Output of a DFT surrogate:

formula	space group	system	theory	remark	result
Ti2SeS6	C2/m	-	ML-r²SCAN+rVV10	without LO-TO splitting	highest zone-center phonon frequency 385 cm⁻¹
amorphous La61Pb22Si17 oxide	-	-	ML-r²SCAN+rVV10	a learned potential made the glass	formation energy -3.16 eV/atom
amorphous Ge34S41Se25	-	-	ML-r²SCAN with HSE06's shift	a learned potential made the glass; this method failed a lab check	predicted Tauc gap 1.88 eV
RuRhY4	F-43m	neutral missing Rh atom, at the Rh-rich extreme	ML-r2SCAN	-	formation energy 2.49 eV
amorphous tin zinc tantalum oxide (Zn/(Sn+Zn+Ta) = 0.17, Ta/(Sn+Zn+Ta) = 0.15)	-	-	ML-r2SCAN	a learned potential made the glass	static dielectric constant 15.5
ZnS(110) (F-43m)/BeTe(110) (F-43m) heterointerface	-	-	ML-r²SCAN+rVV10 with HSE06 band edges	-	valence offset (film less substrate) -1.55 eV
amorphous Y36B26Al26Si12 oxynitride with 14% N	-	-	ML-r²SCAN with HSE06's shift	a learned potential made the glass; this method failed a lab check	predicted Tauc gap 5.16 eV
amorphous Sb13Zn11Ge14Te62	-	-	ML-r²SCAN+rVV10	a learned potential made the glass	formation energy -0.04 eV/atom
In0.5625Al0.4375As/Cd0.5Mg0.5S on InP(001)	-	-	ML-HSE06 + spin-orbit coupling	this method failed a lab check	electron barrier from the first layer into the second 0.06 eV
monolayer Sb2Te3 in contact with Rh(100)	-	-	ML-r²SCAN+rVV10 with HSE06 band edges	this method failed a lab check	electron barrier -0.12 eV
Th2Ta2O9	C2221	-	ML-HSE06	-	electronic permittivity 4.45
Au2CuZr3	P-3	-	ML-r2SCAN	-	predicted band gap 0.00 eV